Approximate values: calculated results with some random noise added.

Method: approximate HSE06; property: metastable (+/2+) double donor level above the valence band; structure: the C-vacancy pair (C$_{N}$–V$_{Ga}$) in α-gallium nitride (remark: C_N–v_Ga(+2) can rearrange into a lower defect; C_N–v_Ga can rearrange into a lower defect); value: 1.8 eV.
The approximate r²SCAN functional places the metastable (-/0) acceptor level above the valence band for the Si-vacancy pair (Si$_{Ga}$–V$_{In}$) in IGZO (InGaZnO$_{4}$) (P2/m, #10, an ordered alloy) (remark: Si_Ga–v_In(0) can rearrange into a lower defect; Si_Ga–v_In can rearrange into a lower defect) at about 0.73 eV.
Approximate r²SCAN metastable (3-/2-) triple acceptor level above the valence band for the Si-vacancy pair (Si$_{Hf}$–V$_{Hf}$) in HZO (HfZrO$_{4}$) (Pc, #7, an ordered alloy): 1.1 eV.
For Ta on the Hf site (Ta$_{Hf}$) in polar orthorhombic hafnia (Pca2$_{1}$, #29) (remark: some electrons of Ta_Hf(-3) may be the host's own), the approximate r²SCAN metastable (3-/2-) triple acceptor level above the valence band is 4.46 eV.
For C on Al's site next to Y on Al's site in alpha-Al2O3 (R-3c) (remark: C_Al–Y_Al(-3) can rearrange into a lower defect; C_Al–Y_Al(-3) is lower with its parts further apart; C_Al–Y_Al(-3) has rearranged away from the named sites), the approximate HSE06 metastable (3-/2-) triple acceptor level above the valence band is about 6.6 eV.
Within approximate HSE06, the metastable (0/+) donor level above the valence band for the As-vacancy pair (As$_{Ge}$–V$_{O}$) in rutile germania comes to about 3.67 eV.
For the Si-H pair (Si$_{Zr}$–H$_{i}$) in monoclinic zirconium dioxide (P2$_{1}$/c, #14), we find the approximate HSE06 metastable (0/+) donor level above the valence band to be about 4.38 eV.
For the metastable (7-/6-) transition level above the valence band of the W-vacancy pair (W$_{Hf}$–V$_{Hf}$) in HZO (HfZrO$_{4}$) (Pc, #7, an ordered alloy) (remark: some electrons of W_Hf–v_Hf(-7) may be the host's own; W_Hf–v_Hf(-7) may not be converged; W_Hf–v_Hf can rearrange into a lower defect; a level of W_Hf–v_Hf may be missing), approximate HSE06 yields 5.9 eV.
The approximate HSE06 metastable (+/2+) double donor level above the valence band for the F-F pair (F$_{O}$–F$_{O}$) in rutile titanium dioxide (remark: sensitive to the host's soft mode) is 3.26 eV.
